1. rhombohedral Ra2MnB6O12 (#148): ML-r2SCAN+U shifted to the HSE06 gap predicted excess of the optical onset over the energy gap 1.32 eV
2. orthorhombic Y-In-Ir-Os compound Y5In3IrOs3 (#57): ML-r²SCAN lowest principal unscreened plasma frequency 1.6 eV
3. orthorhombic H33C25BrN6O4 (#19): ML-r2SCAN and r2SCAN+rVV10 normal-incidence reflectivity from ε∞ 0.062
4. C18H10F12Na2N2 (P-1): ML-r2SCAN with spin–orbit coupling spin splitting of the conduction band 0 meV